ML-DFT (r2SCAN) gives rhombohedral Al3CuMn [R-3m, #166] a density of 4.53 g/cm³.
ML-DFT (r2SCAN) gives trigonal P6ScZr5 [P-3m1, #164] a density of 5.13 g/cm³.
ML-hybrid DFT (HSE06) predicts that CdGa4P4Se [R3m] has a density of 4.52 g/cm³.
ML-r2SCAN+U gives triclinic GeO8Ta2Zn2 [P-1, #2] a density of 7.11 g/cm³.